Please note that all values here are machine-learned estimates of the indicated method's results, not actual calculations or measurements. Some random noise has been added.

If ML-estimated HSE06 is used for the nearest-neighbour pair of substitutional Br on the O site and interstitial Zn in α-Al2O3, the resulting pair dissociation energy (energy needed to split the neutral pair into isolated neutral defects) is -1.1 eV.
The overall cluster binding energy (all species neutral, positive when more stable than the fully separated parts) that ML-estimated HSE06 assigns to a dopant-vacancy complex of composition S3GeV in Si (Fd-3m) is 8.5 eV.
Next is the first-neighbour pair formed by substitutional C on the Ge site and the Zr_Ge substitutional defect in Ge, where ML-estimated HSE06 puts the pair binding energy (energy of the isolated neutral defects minus that of the neutral pair) at 1.4 eV.
The ML-estimated HSE06 result for the neutral-pair binding energy of the first-neighbour pair formed by Pt on a host lattice site and Pt at a site normally held by Ge in Ge (Fd-3m) is 0.0 eV.
